The numbers that follow are not calculations or measurements: all are machine-learned estimates of what the specified method would give. Some random noise has been added.

Note that the surrogate r2SCAN bulk-to-interface segregation energy for the Mo interstitial at the interface that Si(001) forms with Ti2Cu3 (remark: an idealized interface) is -2.33 eV.
Property: segregation energy (negative when the best interface site is more stable than a site inside the semiconductor); system: an interstitial Fe atom at the junction of Ni3Sb and Si(111) (remark: an idealized interface); surrogate r2SCAN value: -1.8 eV.
Next is a single Zr interstitial at the interface between LaSe (relaxed from COD 1539378) and SiGe(001) (remark: an idealized interface), where surrogate r2SCAN puts the bulk-to-interface transfer energy (dopant energy at the best interface site minus that in the semiconductor) at about -2.02 eV.
Surrogate r2SCAN predicts the segregation energy per dopant atom for Sb occupying one Si site at the buried interface of AgZn (relaxed from COD 9008800)-covered Si(111) (remark: an idealized interface) to be about -1.1 eV.
For the Mn_i defect at the interface between Tb2O3 and Si(001) (remark: an idealized interface; a learned potential made the glass), the surrogate r2SCAN best-site segregation energy (interface minus semiconductor interior) is -0.7 eV.
For the Pd/Si(111) heterointerface hosting a single Co interstitial (remark: an idealized interface), the best-site segregation energy (interface minus semiconductor interior) at the surrogate r2SCAN level of theory is -1.6 eV.
Surrogate r2SCAN interfacial segregation energy (energy at the preferred interface site, taking the semiconductor interior as zero) for a substitutional S atom at the Li (bcc)/Si(111) interface (remark: an idealized interface): -3.2 eV.
With the surrogate r2SCAN functional, the interface segregation energy for a single N interstitial at the interface of Si(111) with an overlayer of HfRh3 (remark: an idealized interface) works out to -1.81 eV.
